Surrogate-model predictions

cubic CoGa(110) deposited on B32 LiGa(100) by estimated r2SCAN+rVV10 => separation work 2.01 J m-2
cubic PdCu<sub>3</sub>(100) deposited on tetragonal CuAu(101) by estimated r2SCAN+rVV10 => separation work 3.06 J m-2
P6/mmm YbSi2(10-11) on Pm-3m NbIr3(111) by estimated r2SCAN+rVV10 => separation work 3.49 J m-2
Na(110) on fluorite-type CdF<sub>2</sub>(111) by estimated r2SCAN+rVV10 (remark: this method failed a lab check: a work of adhesion's change between two substrates) => ideal work of separation (W<sub>sep</sub>) 2.17 J m-2
D0a Cu<sub>3</sub>Al(100) deposited on hexagonal AlN(10-10) by estimated r2SCAN+rVV10 (remark: this method failed a lab check: work of separation) => separation work 2.28 J m-2
Cu3Au-type NbIr<sub>3</sub>(100) deposited on cubic La(111) by estimated r2SCAN+rVV10 => separation work 4.22 J m-2
Fd-3m Fe3O4(100) on P-3m1 TiS2(0001) by estimated r2SCAN+rVV10 (remark: this method failed a lab check: work of separation) => separation work 1.13 J m-2
α-GaF<sub>3</sub>(01-12) deposited on orthorhombic Sr<sub>3</sub>GeO(010) by estimated r2SCAN+rVV10 => separation work 2.32 J m-2